Estimated by a model fitted to DFT

According to ML-predicted DFT-HSE06, a defect pair of Te incorporated on the Sb sublattice and Mo incorporated on the Ga sublattice (TeSb–MoGa) in zinc blende GaSb has a binding energy (positive if they attract) (Mo_Ga(+1) + Te_Sb(+1) → Mo_Ga–Te_Sb(+2)) of -0.06 eV.
According to ML-DFT-HSE06, Ca on Zr's site next to Li on Zr's site in monoclinic ZrO2 (P21/c) has a binding energy (positive if they attract) (Ca_Zr(0) + Li_Zr(-1) → Ca_Zr–Li_Zr(-1)) of 1.26 eV.
According to ML-estimated DFT-HSE06, diffusion of the Ag_Ge-V_Ge complex in diamond-cubic Ge (+2 charge state) has a migration barrier of 1.16 eV.
According to ML-estimated DFT-HSE06, a defect pair of Ta incorporated on the Ga sublattice and Hf incorporated on the Ga sublattice (TaGa–HfGa) in α-GaN (remark: shallow levels aren't counted) has a transition level above valence band (+3/+2) of 1.95 eV.
According to ML-estimated DFT-HSE06, a defect pair of Nb incorporated on the La sublattice and Li incorporated on the La sublattice (NbLa–LiLa) in rhombohedral AlLaO3 has a binding energy (positive if they attract) (Li_La(-2) + Nb_La(-1) → Li_La–Nb_La(-3)) of -0.05 eV.
According to estimated DFT-HSE06, a defect pair of Nb incorporated on the Si sublattice and Ge incorporated on the Si sublattice (NbSi–GeSi) in beta-Si3N4 has a binding energy (positive if they attract) (Fermi level at the conduction band's bottom) of -0.41 eV.
At the ML-predicted DFT-HSE06 level, a defect pair of Hf incorporated on the Si sublattice and Ca incorporated on the Si sublattice (HfSi–CaSi) in alpha-quartz SiO2 (P3221, No. 154) (remark: shallow levels aren't counted) shows a transition level above valence band (+2/+1) of 0.13 eV.
At the estimated DFT-HSE06 level, P on Al's site next to Ti on Al's site in theta-Al2O3 (C2/m) (remark: shallow levels aren't counted) shows a transition level above valence band (-2/-3) of 6.46 eV.
At the ML-predicted DFT-HSE06 level, a defect pair of Zr incorporated on the Ga sublattice and Si incorporated on the Ga sublattice (ZrGa–SiGa) in zinc blende GaAs (F-43m, No. 216) shows a binding energy (positive if they attract) (Fermi level at the conduction band's bottom) of -0.22 eV.
According to surrogate DFT-r2SCAN, interstitial vanadium diffusion in 3C-SiC (neutral) has a migration barrier of 2.26 eV.
At the estimated DFT-r2SCAN level, Zr_i migration in rhombohedral TaLiO3 (+2 charge state) shows a migration barrier of 2 eV.
At the surrogate DFT-HSE06 level, Ru_i migration in bulk 2H-WSe2 (+2 charge state) shows a migration barrier of 1.57 eV.
According to ML-estimated DFT-r2SCAN, diffusion of the Y_Ta-V_Ta complex in WC-type TaN has a migration barrier of 4.02 eV.
According to ML-predicted DFT-HSE06, a defect pair of S incorporated on the O sublattice and Ba incorporated on the Ti sublattice (SO–BaTi) in rutile TiO2 has a binding energy (positive if they attract) (Fermi level at mid-gap) of 0.37 eV.
According to surrogate DFT-HSE06, Nb on Ga's site next to interstitial Mn in beta-Ga2O3 (C2/m) has a binding energy (positive if they attract) (Fermi level at the conduction band's bottom) of 0.37 eV.
At the ML-predicted DFT-HSE06 level, a defect pair of Te incorporated on the O sublattice and N incorporated on the O sublattice (TeO–NO) in cubic In2O3 shows a binding energy (positive if they attract) (between neutral defects) of 0.47 eV.
At the estimated DFT-HSE06 level, a defect pair of interstitial Cu and Sn incorporated on the Zn sublattice (Cu_i–Sn_Zn) in wurtzite ZnO (remark: shallow levels aren't counted) shows a transition level below conduction band (+3/+1) of 0.68 eV.
According to ML-predicted DFT-HSE06, a defect pair of I incorporated on the O sublattice and B incorporated on the Be sublattice (IO–BBe) in wurtzite BeO has a binding energy (positive if they attract) (between neutral defects) of 4.66 eV.
According to surrogate DFT-HSE06, a defect pair of interstitial Li and Ag incorporated on the Cd sublattice (Li_i–Ag_Cd) in zinc blende CdTe (F-43m, No. 216) has a binding energy (positive if they attract) (Ag_Cd(-1) + Li_i(+1) → Ag_Cd–Li_i(0)) of 0.46 eV.
At the ML-estimated DFT-HSE06 level, Be on Y's site next to C on O's site in cubic Y2O3 (Ia-3) (remark: shallow levels aren't counted) shows a transition level below conduction band (+3/+1) of 2.48 eV.
According to surrogate DFT-HSE06, a defect pair of interstitial Mn and substitutional Pd (Mn_i–Pd_Si) in diamond cubic Si (remark: shallow levels aren't counted) has a transition level above valence band (+2/+1) of 0.04 eV.
According to ML-estimated DFT-HSE06, Si on O's site next to interstitial O in monoclinic HfO2 (P21/c) has a binding energy (positive if they attract) (Si_O(+4) + O_i(-2) → Si_O–O_i(+2)) of 4.78 eV.
At the surrogate DFT-HSE06 level, a defect pair of interstitial Ni and P incorporated on the F sublattice (Ni_i–P_F) in alpha-CaF2 (remark: shallow levels aren't counted) shows a transition level above valence band (+1/0) of 4.63 eV.
According to ML-predicted DFT-HSE06, a defect pair of interstitial Mn and C incorporated on the N sublattice (Mn_i–C_N) in wurtzite AlN (remark: shallow levels aren't counted) has a transition level above valence band (+3/+2) of 0.71 eV.
According to ML-predicted DFT-r2SCAN, Ag migration by the interstitial mechanism in Cu2O (Pn-3m) (cuprite, charge +1) has a migration barrier of 0.29 eV.
At the ML-DFT-HSE06 level, a defect pair of interstitial F and Sc incorporated on the Hf sublattice (F_i–Sc_Hf) in ordered Hf0.5Zr0.5O2 (Pc, No. 7) (alloy with ordered site occupancy) shows a binding energy (positive if they attract) (Sc_Hf(0) + F_i(0) → Sc_Hf–F_i(0)) of 0.97 eV.
At the surrogate DFT-HSE06 level, a defect pair of interstitial K and substitutional Au (K_i–Au_C) in cubic diamond (C) (remark: shallow levels aren't counted) shows a transition level above valence band (+1/0) of 0.95 eV.
At the ML-estimated DFT-HSE06 level, Ga on Zn's site next to P on Zn's site in zinc-blende ZnSe (F-43m) shows a binding energy (positive if they attract) (Ga_Zn(+1) + P_Zn(+1) → Ga_Zn–P_Zn(+2)) of -0.14 eV.
According to estimated DFT-HSE06, a defect pair of interstitial O and Ga incorporated on the N sublattice (O_i–Ga_N) in cubic BN has a binding energy (positive if they attract) (Fermi level at mid-gap) of 1.75 eV.
At the surrogate DFT-HSE06 level, a defect pair of interstitial Cu and the W vacancy (Cu_i–V_W) in 2H-WS2 shows a binding energy (positive if they attract) (between neutral defects) of 2.42 eV.
According to ML-estimated DFT-HSE06, a defect pair of interstitial Fe and Se incorporated on the N sublattice (Fe_i–Se_N) in sinoite (Si2N2O) has a binding energy (positive if they attract) (Fermi level at the conduction band's bottom) of -0.07 eV.
According to ML-predicted DFT-HSE06, a defect pair of Sn incorporated on the In sublattice and As incorporated on the In sublattice (SnIn–AsIn) in ZB InP has a binding energy (positive if they attract) (Fermi level at the conduction band's bottom) of 0.14 eV.